Predictions of a model fitted to DFT for known or invented materials:

ScSi/AlGaSb₂(110) interface by ML-r2SCAN → interfacial energy 0.48 J/m2
As2 Fe2 K1 Rb1 Se6 (space group I4/mmm) by ML-r2SCAN → estimated band gap 0.55 eV
H in Ni at 400 K by ML-r2SCAN → free energy of solute segregation to grain boundaries -0.32 eV
PtTe–1L TiS₃ interface by ML-r2SCAN+rVV10 → unrelaxed W_sep 0.34 J/m2